Estimated by a model fitted to DFT

Ge (Fd-3m), Re–vacancy pair moving on the Ge sublattice, diamond-cubic, 2+ charge state / estimated HSE06 / migration barrier 1.83 eV
m-ZrO2, H_{i}–In_{Zr} pair / ML-HSE06 (remark: shallow levels aren't counted) / charge-state transition level (0/+1) referenced to the VBM 0.38 eV
MgO (Fm-3m), Al on Mg's site next to interstitial Mn / ML-estimated HSE06 (remark: shallow levels aren't counted) / charge-state transition level (+2/+3) referenced to the VBM 2.66 eV
wurtzite AlN (P63mc), Cl_{i}–As_{Al} pair / surrogate HSE06 / E_bind for As_{Al} (q = 0) + Cl_{i} (q = 0) ⇌ (As_{Al}–Cl_{i}) (q = 0) (positive = bound) 1.46 eV
alpha-Al2O3 (R-3c), C on Al's site next to Li on Al's site / surrogate HSE06 / E_bind for C_{Al} (q = 0) + Li_{Al} (q = -2) ⇌ (C_{Al}–Li_{Al}) (q = -2) (positive = bound) 0.59 eV
diamond (C), Ge_{C}–Bi_{C} pair / ML-HSE06 / E_bind for Bi_{C} (q = -1) + Ge_{C} (q = 0) ⇌ (Bi_{C}–Ge_{C}) (q = -1) (positive = bound) -1.34 eV
HfSiO4 (I41/amd), O on Si's site next to Se on O's site / surrogate HSE06 (remark: shallow levels aren't counted) / charge-state transition level (+1/+2) referenced to the VBM 1.8 eV
baddeleyite-type HfO2, Sr_{Hf}–Li_{Hf} pair / ML-estimated HSE06 (remark: shallow levels aren't counted) / charge-state transition level (−5/−3) under the CBM 3.03 eV